Machine-learning estimates, not calculations

SiC, Fe interstitial with charge +3, 4H by ML-r2SCAN → migration barrier 2.92 eV